Output of a DFT surrogate for possibly hypothetical materials (not first-principles results).

[ML-r2SCAN meta-GGA] CsMn(OCN)3 in P2_1/c, neutral vacancy on the carbon sublattice, C-rich: formation energy = 1.7 eV
[ML-r2SCAN meta-GGA] YbYMgGa9Ag in P-6m2, neutral vacancy on the magnesium sublattice, Mg-rich: formation energy = 0.5 eV
[ML-r2SCAN meta-GGA] TaNi2Pd in I4/mmm, neutral vacancy on the nickel sublattice, Ni-rich: formation energy = 1.7 eV
[ML-r2SCAN+U] CoZrO3 in R3c, neutral vacancy on the oxygen sublattice, O-rich: formation energy = 6.1 eV